Surrogate-model predictions

a hexagonal Nb₂GaC(0001)/hexagonal Sr(0001) junction was studied in surrogate r2SCAN+rVV10, where its W_sep equals 2.1 J/m². a tetragonal InGaSb₂(100) [zincblende (110)]/rhombohedral RbYS₂(10-14) junction was studied in surrogate r2SCAN+rVV10, where its W_sep equals 0.4 J/m². a fluorite-type DyH₂(111)/fcc Rh(110) junction was studied in surrogate r2SCAN+rVV10, where its W_sep equals 3.4 J/m². an orthorhombic CuTe(001)/hexagonal YB₂(10-11) junction was studied in surrogate r2SCAN+rVV10, where its W_sep equals 1.2 J/m².